Estimates, from a fitted model

For each compound: ML-estimated Debye temperature [K]; ML-estimated thermal conductivity [W/(cm K)]; ML-estimated formation enthalpy [eV/atom]; ML-estimated hardness [GPa]
Ni2CdTiSb2 = 300 0.0302 -0.46 4.72
YReBi = 220 0.0410 -0.38 3.95
Ti5Sn0.18Al2.82 = 470 0.058 -0.37 6.6
Nb2SnRu = 340 0.260 -0.33 7.0
tetragonal HfGe3 (I4/mmm, No. 139) = 350 0.260 -0.42 3.97
I4/mcm In5Sn2Al = 150 0.397 -0.05 0.86
Pr26Zn0.8Pt7.2Tl9 = 160 0.0206 -0.68 2.94
In17Nb2 = 150 0.188 -0.06 0.98
KCdBi = 140 0.0134 -0.36 0.88
tetragonal AgErGe3 (I4mm, No. 107) = 270 0.144 -0.41 3.25
GaLa7P8 = 310 0.0172 -1.56 5.2
Y3O = 310 0.0493 -1.58 2.63
Cu0.88As3O0.2N3.8 = 380 0.094 0.22 7.3
Cs2MgSb2 = 140 0.0074 -0.62 1.45
SrSi3 = 410 0.103 -0.29 5.6
NiYN2 = 470 0.146 -0.95 10.3
Ga2.9Si0.1Fe = 410 0.0337 -0.21 6.1
Sn1.02Ge0.893Si0.047S2.93Se0.1 = 220 0.0113 -0.47 1.33
Bi2Na = 120 0.228 -0.24 0.69
CeGaRh = 210 0.0481 -0.86 5.0
Re7Mo3Ag = 360 0.277 0.05 7.0
Mn2Ti4O = 450 0.066 -0.96 8.4
SrFe1.52Co0.48As2 = 270 0.0218 -0.61 4.08
hexagonal Rh2AlC (P6_3/mmc, No. 194) = 410 0.268 -0.49 7.3
Zr3As2Se = 350 0.077 -1.41 6.0
Im-3 CeRh4Sb9Sn3 = 260 0.0217 -0.49 4.78
CeAu2Pb0.7Ge1.3 = 170 0.117 -0.55 2.42
NiS3Zr = 320 0.0300 -1.24 3.31
Ni7Mg4Y6 = 270 0.174 -0.33 4.11
HoMn6Ge5.65Ga0.35 = 460 0.0375 -0.31 7.0
TeMn2Ge2 = 260 0.0471 -0.21 2.70
SeBi2 = 160 0.0087 -0.18 0.76